Machine-learning estimates, not calculations

ML-predicted r2SCAN+rVV10 run on Nb3Sn(110) (Pm-3n) on HoTl(110) (Pm-3m) finished: work per unit area to separate the interface into two free surfaces = 3.2 J m-2
ML-predicted r2SCAN+rVV10 run on C2/m TaAs2(20-1) on C2/m HgCdO2(11-1) (remark: this method failed a lab check: work of separation) finished: work per unit area to separate the interface into two free surfaces = 1.6 J m-2
ML-predicted r2SCAN+rVV10 run on Pm-3m HoRh(110) on Im-3m Ra(100) finished: work per unit area to separate the interface into two free surfaces = 1.3 J m-2
ML-predicted r2SCAN+rVV10 run on Pt(111) (Fm-3m) on Cu2SnS3(010) (Cc) (remark: this method failed a lab check: work of separation) finished: work per unit area to separate the interface into two free surfaces = 2.2 J m-2
ML-predicted r2SCAN+rVV10 run on Ti5Se4(110) (I4/m) on Zr2Ni(110) (I4/mcm) finished: work per unit area to separate the interface into two free surfaces = 2.1 J m-2
ML-predicted r2SCAN+rVV10 run on Sb(0001) on RhSi(001) (FeSi structure) (remark: this method has passed no lab check, and failed one on pairs that react) finished: reversible work per unit area to separate the interface into two free surfaces = 1.2 J m-2
ML-predicted r2SCAN+rVV10 run on Cr(100) (Im-3m) on InPO4(011) (Cmcm) (remark: this method failed a lab check: work of separation) finished: work per unit area to separate the interface into two free surfaces = 2 J m-2
ML-predicted r2SCAN+rVV10 run on Co(10-10) (P63/mmc) on Sm2O2S(0001) (P-3m1) (remark: this method failed a lab check: work of separation) finished: work per unit area to separate the interface into two free surfaces = 1.6 J m-2